Machine-learning estimates, not calculations

- Pb(100)/Cu<sub>15</sub>Si<sub>4</sub>(100) junction: ML-estimated r²SCAN+rVV10 work of separation 1.7 J/m²
- TiAl(101)/NiSi(011): ML-estimated r²SCAN+rVV10 (remark: this method has passed no lab check, and failed one on pairs that react) work of separation 3.14 J/m²
- TaB<sub>2</sub>(10-12)/CoSi(100) junction: ML-estimated r²SCAN+rVV10 work of separation 3.71 J/m²
- Fm-3m Ag(100) on P3121 IrGe4(10-10): ML-estimated r²SCAN+rVV10 work of separation 1.67 J/m²
- Cmcm TiSi2(021) on P63/mmc Nb2AlC(0001): ML-estimated r²SCAN+rVV10 work of separation 4.18 J/m²
- NbAs<sub>2</sub>(20-1)/Cs<sub>2</sub>Se<sub>3</sub>(110) junction: ML-estimated r²SCAN+rVV10 (remark: this method failed a lab check: work of separation) work of separation 0.62 J/m²
- P4/mmm FePt(100) on P4/mmm TiAl(101): ML-estimated r²SCAN+rVV10 work of separation 4.45 J/m²
- Ni<sub>3</sub>Si(110)/Bi<sub>2</sub>Ru<sub>2</sub>O<sub>7</sub>(100) junction: ML-estimated r²SCAN+rVV10 work of separation 2.51 J/m²
- NbSe<sub>2</sub>(0001)/YSi(001) junction: ML-estimated r²SCAN+rVV10 work of separation 1.36 J/m²
- Zr<sub>5</sub>Al<sub>3</sub>C(10-10)/Nb<sub>2</sub>Se<sub>3</sub>(10-1) junction: ML-estimated r²SCAN+rVV10 work of separation 1.52 J/m²
- Mo<sub>2</sub>B(101)/TiSi<sub>2</sub>(021) [Cmcm] junction: ML-estimated r²SCAN+rVV10 work of separation 4.36 J/m²
- Pb(110)/In<sub>2</sub>O<sub>3</sub>(100) junction: ML-estimated r²SCAN+rVV10 (remark: this method failed a lab check: work of separation) work of separation 1.75 J/m²